ML-r2SCAN gives InIrO4 (I4_1md) a R(450 nm) of 19.7 %.

ML-r2SCAN gives Al2VCo3 (P4/mmm) a R(450 nm) of 53.9 %.

ML-r2SCAN predicts that Mg9In9Fe12Ni3Pt3C (P-62m) has a R(450 nm) of 52.7 %.

ML-r2SCAN predicts that Nb2Ni6Ga (Fm-3m) has a R(450 nm) of 59.9 %.